Surrogate-model predictions

BaAgP (0001) [P63/mmc] with a Ni3C (01-12) [R-3c] overlayer
functional: ML-estimated r2SCAN+rVV10
remark: this method failed a lab check: work of separation
work of separation: 1.14 J/m²

LiRhO2 (10-14) [R-3m] with a Ti (0001) [P63/mmc] overlayer
functional: ML-estimated r2SCAN+rVV10
remark: this method failed a lab check: work of separation
work of separation: 5.75 J/m²